{"formula": "SrCa2GeSe4", "sg": "P2/m, No. 10", "xc": "ML-r²SCAN+rVV10", "mean electron mass [m_e]": 0.37}
{"formula": "RbLuS2(0001)/rhombohedral germanium telluride (11-20) heterostructure", "xc": "ML-r²SCAN+rVV10 with HSE06 band edges", "valence offset (film less substrate) [eV]": 0.24}